# ML estimates

Li2Fe2Ru2O9 in P2/c, Ru-site vacancy by ML-r²SCAN with HSE06 band edges (remark: further charges may be stable) -> (0/+) donor level above the valence band 0.97 eV
Ca3Y4Cd4Te4S9 in C2/c by ML-r²SCAN+rVV10 -> electron effective mass 0.68 m₀
Cu2HgSiTe2S2 in Fmm2, La-on-Hg substitution, optimal growth conditions for forming the defect by ML-r²SCAN with HSE06 band edges (remark: further charges may be stable) -> formation energy (E_F = E_g/2) 1.54 eV
K0.5Na0.5TaO3/SrZr0.5Ge0.5O3 heterostructure grown on LaGaO3(001) by an ML model of a dielectric-dependent hybrid + spin-orbit coupling (remark: this method failed a lab check) -> electron barrier from K0.5Na0.5TaO3 into SrZr0.5Ge0.5O3 2.62 eV
C11H14Se3NO3 in P21 by ML-DFT-HSE06 -> predicted VBM–CBM gap 2.65 eV
Li6H14O6 in P21 by ML-r²SCAN+rVV10 -> shear modulus μ 11.5 GPa
a-LaN by ML-DFT-r2SCAN (remark: a learned potential made the glass) -> static k value 24.5
PtGe2/ZnS (110) by ML-DFT-r2SCAN -> γ_int 1.05 J m-2
I-42d CuGaS2(101) on Pm-3m SrTiO3(100) by ML-r²SCAN+rVV10 with HSE06 band edges -> hole barrier from CuGaS2 into SrTiO3 1.72 eV
Sc2Ni9Pt3Rh3W3 in R-3m by ML-DFT-r2SCAN -> bulk modulus B 236 GPa
Sr7CaPt4O16 in P-1, (-111) surface, from the bulk band edges by ML-DFT-HSE06 -> ionization potential (IP) 5.25 eV
LaHgO2Cl in P21/m, calculated at 300 K by ML-DFT-r2SCAN -> lattice thermal conductivity without isotope scattering 2.34 W/m·K
Hf5MnSb2 in I4/mcm by ML-DFT-r2SCAN -> E_form -0.46 eV per atom
CoInTiSe3 in P21/m by ML-G0W0 with spin-orbit coupling -> predicted VBM–CBM gap 0.66 eV
InP/Hg0.5Mg0.5S heterostructure grown on GaAs(001) by ML-HSE06 + spin-orbit coupling (remark: this method failed a lab check) -> electron barrier from InP into Hg0.5Mg0.5S -0.41 eV
AgPb3Se6 in I41/amd, (118) face by ML-r²SCAN+rVV10 -> work function Φ 4.99 eV